Output of a DFT surrogate for materials that may not exist.

formula & symmetry & theory & remark & spin polarization P of the electric current [%] \\
\hline
V3Cr2Sc & No. 123 & ML-r2SCAN & - & 0 \\
Zr3Ti8Ir11Pd3 & Pca21 & ML-r2SCAN & - & 3 \\
Fe2ZnCuBi & No. 123 & ML-r2SCAN & - & 51 \\
Tb3CuO & No. 63 & ML-r2SCAN & 4f moments left out & 4 \\
Hf3VAu12 & No. 123 & ML-r2SCAN & - & -19 \\
Mg5AlCu9Au45 & No. 42 & ML-r2SCAN & - & 11 \\
La2FeIr3Si4 & P-4m2 & ML-r2SCAN & - & 10 \\
CoIn8 & P4/nbm & ML-r2SCAN & - & 25 \\